Estimates, from a fitted model

Columns: ML-estimated refractive index; ML-estimated Debye temperature θ_D [K]; ML-estimated band gap energy [eV]
Cs6Rb2Hg9PdI30: 2.2, 90.0, 1.98
Rb3H3Au3C10N11: 1.7, 156, 3.64
BeGeAs2: 3.4, 410, 1.44
ScCuBi5O10: 2.5, 276, 1.93
Rb3TaCl8: 1.7, 144, 3.71
Mn0.98Fe0.01Sn0.97Sc0.0368In0.0032B2O6: 1.8, 569, 3.43
RbCa0.95Tm0.05I3 (#62): 1.8, 127, 4.77
CdSn6W3S16: 3.2, 201, 1.47
Zn5P2O10: 1.7, 402, 5.24
Ga6SnTe10 (P3221): 3.2, 182, 1.13
Rb2Cd2Se3O12: 1.7, 255, 4.14
NbAg3Se4: 2.5, 159, 2.05
H16I8LaN5Pd2: 2.1, 162, 1.64
KRb2PrF6: 1.4, 244, 8.91
Ca1.2Mn1.8Cr2Si3Se12: 3.0, 247, 1.14
BaCl2O4: 1.7, 206, 3.51